Surrogate-model predictions

Calculations on P21/m ZrTe3(001) on F-43m ScNiSb(100) with ML-r2SCAN+rVV10 (remark: this method failed a lab check: work of separation) yield an ideal work of separation of 1.28 J/m².
Calculations on an α-Ti2Se(100)/hexagonal niobium disilicide (10-10) stack with ML-r2SCAN+rVV10 yield an ideal work of separation of 3.44 J/m².
Calculations on a D8m pentavanadium trisilicide (101)/cubic ZrRu(100) stack with ML-r2SCAN+rVV10 yield an ideal work of separation of 4.88 J/m².
With ML-r2SCAN+rVV10, we obtain for a cubic tantalum carbide (100)/triclinic calcium pyrovanadate (101) stack (remark: this method failed a lab check: work of separation) an ideal work of separation of 1.1 J/m².
Calculations on an orthorhombic SrSn(010)/hexagonal magnesium(10-10) stack with ML-r2SCAN+rVV10 yield an ideal work of separation of 0.98 J/m².
With ML-r2SCAN+rVV10, we obtain for Pmmn RuB2(100) on Fm-3m Rb2Te(111) (remark: this method failed a lab check: work of separation) an ideal work of separation of 0.58 J/m².
With ML-r2SCAN+rVV10, we obtain for a cubic YPd3(100)/cubic scandium trialuminide (100) stack an ideal work of separation of 5.15 J/m².
With ML-r2SCAN+rVV10, we obtain for a tetragonal MnGa(001)/orthorhombic strontium hafnate (001) stack (remark: this method failed a lab check: work of separation) an ideal work of separation of 1.63 J/m².
Calculations on a cubic ytterbium(110)/tetragonal copper gallium sulfide (110) stack with ML-r2SCAN+rVV10 (remark: this method failed a lab check: work of separation) yield an ideal work of separation of 2.06 J/m².
With ML-r2SCAN+rVV10, we obtain for a cubic lanthanum monosulfide (100)/rhombohedral CuRhO2(01-12) stack (remark: this method failed a lab check: work of separation) an ideal work of separation of 2.62 J/m².
With ML-r2SCAN+rVV10, we obtain for a bcc chromium(100)/CsCl-type SmRh(100) stack an ideal work of separation of 4 J/m².
With ML-r2SCAN+rVV10, we obtain for Pm-3m MgAg(110) on P42/mnm IrO2(101) an ideal work of separation of 2.71 J/m².